Task: estimate the ML-r2SCAN+U result for BaCu(PO₄)F (space group P2₁2₁2₁).
Answer: formation energy -2.66 eV per atom